{"compound": "SrTb2Fe2O7", "space_group": "P-1", "method": "ML-r2SCAN", "remark": "without LO-TO splitting", "top zone-centre optical mode [1/cm]": 685}
{"compound": "BaCaCoNiF9", "space_group": "P2_1/c", "method": "ML-r2SCAN+U", "remark": "without LO-TO splitting", "top zone-centre optical mode [1/cm]": 559}
{"compound": "Mg6Ga15Bi2As16P5", "space_group": "P6_3/mmc", "method": "ML-r2SCAN+rVV10", "remark": "without LO-TO splitting", "top zone-centre optical mode [1/cm]": 384}
{"compound": "Cs2NaGdHF5", "space_group": "P3m1", "method": "ML-r2SCAN", "remark": "without LO-TO splitting", "top zone-centre optical mode [1/cm]": 1005}
{"compound": "Be3GePN5", "space_group": "P1", "method": "ML-r2SCAN", "remark": "without LO-TO splitting", "top zone-centre optical mode [1/cm]": 1017}
{"compound": "Ba2YWO6", "space_group": "P-1", "method": "ML-r2SCAN+U", "remark": "without LO-TO splitting", "top zone-centre optical mode [1/cm]": 813}
{"compound": "NbCd2NiWO9", "space_group": "C2/c", "method": "ML-r2SCAN+U", "remark": "without LO-TO splitting", "top zone-centre optical mode [1/cm]": 869}
{"compound": "PdCaF6", "space_group": "R-3", "method": "ML-r2SCAN", "remark": "without LO-TO splitting", "top zone-centre optical mode [1/cm]": 611}
{"compound": "Ag2HgGeSe2S2", "space_group": "C2", "method": "ML-r2SCAN+rVV10", "remark": "without LO-TO splitting", "top zone-centre optical mode [1/cm]": 375}
{"compound": "Sr3YZn4", "space_group": "P4/mmm", "method": "ML-r2SCAN", "remark": "without LO-TO splitting", "top zone-centre optical mode [1/cm]": 165}
{"compound": "Ca3Y2S6", "space_group": "C2/m", "method": "ML-r2SCAN+rVV10", "remark": "without LO-TO splitting", "top zone-centre optical mode [1/cm]": 308}
{"compound": "Y4Mg2Ga", "space_group": "Pbcm", "method": "ML-r2SCAN", "remark": "without LO-TO splitting", "top zone-centre optical mode [1/cm]": 231}